# Values estimated by a neural network

ML-r2SCAN gives AgInTeSe in I212121 an ion-clamped dielectric constant (r²SCAN) of 9.2.